Estimates, from a fitted model

# ML-estimated Debye temperature [K]
LuMn4Cd, 300
Eu0.39La0.61Pd3, 260
BS14, 190
Ti3Ru, 390
KSc(WO4)2, 290
GdRu, 230
Ti3GaCN (P63/mmc, no. 194), 660
Sr2CuTeS6, 260
Na2BaSnSe2S2, 210
LiAu, 200
LaIr2C2, 300
Rh1.08Ga0.05Ge0.95, 350
ZrPd2C, 300
ScSe3, 230
CeCu4Ag, 260
Gd4Ir2O, 200
Ru2Sb0.93Sn0.07, 300
Zr0.9Fe5.11Mn0.89Sn6, 340
Y4Al4Si11Ni3Ir, 470
Co2Te2Pt, 210
Na2Ba3As3, 210
Ce2Pt3Si5, 320
GdPt2Mg, 210
Mo2.35Re2.65Si3, 360